Estimates, from a fitted model

# ML-estimated T_m [K]; ML-estimated thermal conductivity [W/(m K)]
intermetallic Ho6AgRh5: 1643 53
P21 CsTbGeS4: 1339 1.01
Sc2GeS5: 1498 2.94
Cs2AgAlF6 (cesium silver aluminum fluoride): 970 0.87
Ta2Rh3Se2 (tantalum rhodium selenide): 1575 2.76
Ho2CaSe4 (holmium calcium selenide): 1813 1.85
ISTe: 534 1.02
Si3Rh: 1209 17.3
C18H15PO2 (#4): 477 3.83
intermetallic Gd3AlCu7Ru2: 1231 15.7
HgBrF: 599 0.66
Bi2SbRh3Se: 1170 8.1
LuBr2 (lutetium bromide): 1100 2.59
PPd: 1154 17.7
PtSe (platinum selenide): 1503 11.3
Li8SnSe6 (lithium tin selenide): 1174 1.81
Zr0.98W0.02: 1933 18.6
YGaS3 (yttrium gallium sulfide): 1383 2.02
TiTb3Ag2S8: 1475 0.75
La0.5Gd0.5: 1297 9.1
SbBr5: 317 0.79
Pca21 CSeCl2: 266 1.92
intermetallic Ag3Ta (#221): 1404 41.7
Imma CeTl2: 1287 5.8